# Neural-network predictions for known or invented materials (not simulated directly)

With ML-r²SCAN+rVV10, we obtain for amorphous 33.3Nb2O5·53.3ZrO2·13.3TiO2 (remark: a learned potential made the glass) a density ρ of 4.84 g/cm^3.

Calculations on the (11-20) face of CCr2S2Ta (space group R3m) with ML-r2SCAN meta-GGA yield an oxygen adsorption energy calculated with the r²SCAN functional of -1.59 eV.